Neural-network predictions for possibly hypothetical materials (not calculations).

* Ca₂Mg₂ZnCuW₂O₁₂ (P2₁/c), (100) face: ML-r²SCAN+rVV10 valence band maximum below the vacuum level 6.03 eV
* Zr₄ZnAlN₂ (P6̄m2): ML-r2SCAN meta-GGA plasma frequency 3.28 eV
* SiV₄Se₈ (F4̄3m), (110) face, from the bulk band edges: ML-r2SCAN meta-GGA valence band maximum below the vacuum level 5.30 eV
* P-62m CaAgP(10-10) on Fddd RuGa2(001): ML-r²SCAN+rVV10 with HSE06 band edges Ev(CaAgP) - Ev(RuGa₂) -0.10 eV